Approximate values: calculated results with some random noise added.

Estimated conduction band offset ΔE_c (positive if lower in the bottom layer) for PtS2 on MoSTe (approximate r2SCAN+rVV10 with HSE06 band edges): about -0.90 eV.
In this work, the trap level E_t − E_v (-3/-1) for a nearest-neighbor Y_Hf–Mg_Hf pair in HZO (Pc, an ordered alloy) (remark: Mg_Hf–Y_Hf(-3) can rearrange into a lower defect; Mg_Hf–Y_Hf can rearrange into a lower defect) at the approximate PBE0 level is 1.9 eV.
The approximate r2SCAN with HSE06 band edges functional places the p-type Schottky barrier for Ti5Si3 on Ga2AsSb(110) (remark: this method failed a lab check: a barrier's change between two contacts on one III–V crystal; this method failed a lab check: a barrier's change between two nitrides or other such compounds on Si or Ge) at 0.14 eV.
For the metastable trap level E_t − E_v (+1/+2) for a nearest-neighbor Va_O–F_O pair in rutile tin dioxide, the approximate r2SCAN meta-GGA value is 0.7 eV.
Approximate HSE06 + spin-orbit coupling puts the electron injection barrier shift for As-doped a-Ni0.50Si0.50/Si contact sample 3 (dopant on Si site 4, layer 1, coordination: 1 Ni + 4 Si) at about -0.33 eV.
Going by approximate r2SCAN with hybrid band edges, the hole injection barrier for Si0.5Y0.5O1.5N0.17 on GaN (remark: a learned potential made the glass) should be 0.64 eV.
When diffusion of Rh-site Zr via Rh vacancies in rhodium metal is treated with approximate r2SCAN meta-GGA, the highest saddle-point energy for solute jumps is 1.12 eV.
Property: electron injection barrier shift; system: silicon contacted by amorphous Ni0.50Si0.50 (sample 3) with Se in place of Si at site 1 of plane 1 (4 neighboring Si atoms); approximate r2SCAN (VASP, relaxed) value: about -0.69 eV.
The E_b for neutral pair from neutral constituents (energy released on pairing) obtained with approximate HSE06 hybrid DFT for Y on Zr's site next to a vacancy of O in monoclinic ZrO2 (P21/c) is about 4.07 eV.
Approximate r2SCAN meta-GGA | the junction between the In0.25Ga0.75As layer and the underlying (001)-oriented GaAs | conduction band offset ΔE_c (positive if lower in GaAs) | about -0.26 eV
We report the approximate r2SCAN+rVV10 with HSE06 band edges valence band offset ΔE_v (positive if lower in the top layer) for a vertical WTeSe/ZrSeS heterostructure of monolayers (remark: this method failed a lab check: barrier for holes) as about -0.42 eV.
For a nearest-neighbor N_i–S_N pair in gallium nitride (remark: S_N–N_i(+4) has rearranged away from the named sites; S_N–N_i(+4) may not be converged), approximate r2SCAN meta-GGA gives the E_b for S_N^{+1} + N_i^{+3} -> (S_N-N_i)^{+4} (energy released on pairing) as -2.50 eV.
The approximate HSE06 hybrid DFT prediction for the trap level E_t − E_v (-3/-2) of a nearest-neighbor Va_O–Si_La pair in hexagonal lanthana (remark: the host may rearrange around Si_La–v_O(-3)) is 4.22 eV.
Method: approximate r2SCAN meta-GGA; property: E_bind of the vacancy-impurity complex (attractive if > 0); structure: diffusion of Ir-site Cu via Ir vacancies in iridium; value: about -0.07 eV.
Q: What is the approximate r2SCAN meta-GGA three-dimensional diffusion barrier (upper limit) for In hopping between interstitial positions in germania (P42/mnm, rutile, q = +3) (remark: In r2SCAN a form with the displaced host atom further from the guest, or the host further rearranged, lies up to 0.5 eV below the lowest compact form)? A: 0.79 eV.
